Crystal & Symmetry & Functional & Direct absorption coefficient at 589 nm [per μm] \\
\hline
Ga2HfTaN5 & Pna21 & ML-r²SCAN shifted to the HSE06 gap & 0.1 \\
Rb4In9Ga3S20 & P1 & ML-r²SCAN shifted to the HSE06 gap & 0.0 \\
LiGaSnF6 & P21/m & ML-r²SCAN shifted to the HSE06 gap & 0.0 \\
Li2SrPaS4 & I-4m2 & ML-r²SCAN shifted to the HSE06 gap & 2.2 \\
P14AlCrO16 & Pmmm & ML-r²SCAN+U shifted to the HSE06 gap & 0.1 \\
LaDyNb2O8 & P2/c & ML-r²SCAN shifted to the HSE06 gap & 0.0 \\
SbAsTeS2 & R3m & ML-r²SCAN shifted to the HSE06 gap + spin-orbit coupling & 60.7 \\
GaCuI2BrCl & C2 & ML-r²SCAN+rVV10 shifted to the HSE06 gap & 0.0 \\
Na3VO4 & Imma & ML-r²SCAN shifted to the HSE06 gap & 0.0 \\
PbCPH6Cl3 & Pm & ML-r²SCAN shifted to the HSE06 gap + spin-orbit coupling & 0.4 \\
SrGaO2Br & C2/m & ML-r²SCAN shifted to the HSE06 gap & 0.0 \\
Sr2Si3GeO10 & R3 & ML-r²SCAN shifted to the HSE06 gap & 0.0 \\
Be2B3N7 & P-62m & ML-r²SCAN shifted to the HSE06 gap & 0.0 \\
KH3P2O6 & P21/c & ML-r²SCAN shifted to the HSE06 gap & 0.0 \\
RbSrUBr6 & P-31c & ML-r²SCAN+U+rVV10 shifted to the HSE06 gap & 0.0 \\
LiTbSe2 & R-3m & ML-r²SCAN shifted to the HSE06 gap & 0.0 \\
SrB4S7 & Pmn21 & ML-r²SCAN shifted to the HSE06 gap & 0.0 \\
Ce2H2SeS & P-3m1 & ML-r²SCAN shifted to the HSE06 gap & 0.1 \\
CsKZrCl6 & P-31c & ML-r²SCAN+rVV10 shifted to the HSE06 gap & 0.0 \\
Mg3LaSb3 & P213 & ML-r²SCAN+rVV10 shifted to the HSE06 gap & 30.1 \\
K4Pu2Ag6Pb2Se9 & P-1 & ML-r²SCAN+rVV10 shifted to the HSE06 gap & 3.2 \\
NaReO2F4 & P-421m & ML-r²SCAN+rVV10 shifted to the HSE06 gap & 0.0 \\
SrCaNp3Cd2Hg2O18 & Amm2 & ML-r²SCAN shifted to the HSE06 gap & 0.0 \\
Li6Ti3Nb3Fe2N13 & P-1 & ML-r²SCAN shifted to the HSE06 gap & 7.1 \\
LiSrBiS3 & P21/m & ML-r²SCAN shifted to the HSE06 gap & 0.0 \\
CaInO(BO3) & Pnma & ML-r²SCAN shifted to the HSE06 gap & 0.0 \\
C5H6P4OW & C2/c & ML-r²SCAN+rVV10 shifted to the HSE06 gap & 0.3 \\
Ho2MgTiO6 & P21/c & ML-r²SCAN shifted to the HSE06 gap & 0.0 \\
CsRbWSe4 & P21/m & ML-r²SCAN+rVV10 shifted to the HSE06 gap & 0.0 \\
Ca3Mg3Te2O12 & Ia-3d & ML-r²SCAN shifted to the HSE06 gap & 0.0 \\
Rb2UBiSO4 & I4/mmm & ML-r²SCAN+rVV10 shifted to the HSE06 gap & 0.0 \\
Ag3TaS4 & Pmn21 & ML-r²SCAN shifted to the HSE06 gap & 0.0 \\